compound & symmetry & system & functional & remark & result \\
\hline
SnTa15N20 & Cm & - & ML-r²SCAN & - & D$_{calc}$ 12 g/cm³ \\
Li3NbO4 & I-43m & Cl on O's site & ML-HSE & further charges may be stable & (0/-) charge transition level below the CBM 0.8 eV \\
TlIn2BF6 & Cm & - & ML-r²SCAN with spin–orbit coupling & - & coefficient α of the SOC-induced valence-band spin splitting 0.137 eV Å \\
ordered Ba$_{0.75}$Sr$_{0.25}$TiTeO$_6$ & P312 & - & ML-r²SCAN & - & vibrational free energy F$_{vib}$ at T = 200 K 57 meV/atom \\